According to ML-DFT-r2SCAN, tetragonal Mn-Pt-Al compound Mn2PtAl (I-4m2, #119) has an absorptive part of the interband relative permittivity at 5 eV of 8.2. At the ML-r²SCAN+rVV10 level, orthorhombic lanthanum gallium antimonide LaGaSb2 (C2221, #20) shows an absorptive part of the interband relative permittivity at 5 eV of 9. According to ML-DFT-r2SCAN, monoclinic Co-Ni-Pd compound CoNiPd4 (C2/m, #12) has an absorptive part of the interband relative permittivity at 5 eV of 5.0. At the ML-DFT-r2SCAN level, orthorhombic hafnium niobium carbide Hf3NbC4 (Cmmm, #65) shows an absorptive part of the interband relative permittivity at 5 eV of 10. According to ML-DFT-r2SCAN, tetragonal Sc-Co-In compound Sc4CoIn3 (P4/mmm, #123) has an absorptive part of the interband relative permittivity at 5 eV of 10. At the ML-DFT-r2SCAN level, Mg2TiPt4Si3 (P-4m2) shows an absorptive part of the interband relative permittivity at 5 eV of 8.1. At the ML-DFT-r2SCAN level, monoclinic ZrScTi3Be12Zn2 (C2, #5) shows an absorptive part of the interband relative permittivity at 5 eV of 9. According to ML-DFT-r2SCAN, cubic Sn-Hf-Co-Au compound SnHfCoAu (F-43m, #216) has an absorptive part of the interband relative permittivity at 5 eV of 11. According to ML-DFT-r2SCAN, tetragonal ordered Zr0.5Ti1.5Sb (I4mm, #107) has an absorptive part of the interband relative permittivity at 5 eV of 10. At the ML-DFT-r2SCAN level, orthorhombic zinc manganese tin selenide ZnMnSnSe4 (Imma, #74) shows an absorptive part of the interband relative permittivity at 5 eV of 9. At the ML-DFT-r2SCAN level, hexagonal titanium palladium phosphide TiPdP (P-62m, #189) shows an absorptive part of the interband relative permittivity at 5 eV of 8.5. At the ML-DFT-r2SCAN level, tetragonal scandium rhodium gallium germanide Sc2Rh4GaGe (P4/mmm, #123) shows an absorptive part of the interband relative permittivity at 5 eV of 14.